# Predictions of a model fitted to DFT for real and hypothetical materials (not simulated directly)

We ran ML-r2SCAN meta-GGA on the (001) face of Y$_{2}$ZrSnO$_{7}$ [P-1] (from the bulk band edges) and found that its EA is 1.96 eV.
We ran ML-r2SCAN+rVV10 on TiSi(110) deposited on As$_{2}$Te$_{3}$(100) and found that its interface dipole is -0.36 eV.
When HfGe4Ni [P4/mmm] is calculated with ML-r2SCAN meta-GGA, the volume-normalised absorption cross-section of a small spherical particle in water over 700–1350 nm is 3.25 μm²/μm³.
When Al$_{7}$Ru$_{6}$ [C2] is calculated with ML-r2SCAN meta-GGA, the DOS(E$_{F}$) is 0.507 per eV per atom.
We ran ML-r2SCAN meta-GGA on Y5Bi3 [P63/mcm] and found that its bare conduction-electron plasma energy E$_{p}$ is 2.46 eV.
We ran ML-r2SCAN meta-GGA on CdZnSe2 [Cm] and found that its vibrational Helmholtz energy A$_{vib}$ at 50 K is 24.0 meV per atom.
When CaMgGe2As2P2 [Pmn21] is calculated with ML-r2SCAN+rVV10 and r2SCAN, the conduction-band polaron mass is 0.308 m_e.
When La3Pt2Ga3 [Cmcm] is calculated with ML-r2SCAN meta-GGA, the intensity reflection coefficient at 450 nm is 45.2 %.
When Y$_{2}$MgCu$_{2}$ [P4/mbm] is calculated with ML-r2SCAN meta-GGA, the volume-normalised absorption cross-section of a small spherical particle in water over 400–700 nm is 25.8 μm²/μm³.
When Ba3B2N4 [P212121] is calculated with ML-r2SCAN shifted to the HSE06 gap, the refractive-index anisotropy at 589 nm is 0.082.
When CuPd(110) on NbB(010) (CrB structure) is calculated with ML-r2SCAN+rVV10, the interface spacing is 2.15 Å.
When Sc$_{2}$Mg$_{2}$CuAgRh$_{2}$ [I-42m] is calculated with ML-r2SCAN meta-GGA, the ε″ (interband, 1 eV) is 24.7.